Estimates for ideal, clean interfaces

Compound, Method, Work of separation [J/m²]
Fm-3m Th(100)/Pm-3n W(100) interface, surrogate r²SCAN+rVV10, 4.28